Surrogate-model predictions for known or invented materials (not calculations).

We ran ML-r²SCAN+rVV10 on ZrMo2 (110) [Fd-3m] on Pd7Se2 (001) [P21/c] (remark: this method failed a lab check) and found that its work of separation (WoS) is 4.4 J m⁻².
We ran ML-HSE06 on the (01-11) surface plane of praseodymium oxysulfide (P-3m1) (from the bulk band edges) (remark: 4f levels left out) and found that its IP is 5.9 eV.
When a-Ba0.46Nb0.22Zr0.18Ge0.14O1.65 is calculated with ML-r²SCAN+rVV10 (remark: a learned potential made the glass), the Young's modulus is 56 GPa.
When NdO6OsPbZn (P21) is calculated with ML-r²SCAN, the shear modulus is 52 GPa.
When the In0.3125Al0.6875N/Al0.0625Ga0.9375N heterojunction (substrate: GaN(0001)) is calculated with ML-HSE06 with spin–orbit coupling (remark: this method failed a lab check), the VBM of In0.3125Al0.6875N relative to Al0.0625Ga0.9375N is 0.1 eV.
We ran ML-r²SCAN+rVV10 with HSE06 band edges on a SnNb2O6 (100) [C2/c]/OsP2 (010) [Pnnm] junction, lattice match 2 and found that its VBM of SnNb2O6 relative to OsP2 is 0.1 eV.
We ran ML-r²SCAN on O2Y (I41/a) and found that its shear modulus is 63 GPa.
When AgGaTe2 (101) [I-42d] on ZnIn2Se4 (100) [I-4] is calculated with ML-r²SCAN+rVV10 (remark: this method failed a lab check), the work of separation (WoS) is 0.5 J m⁻².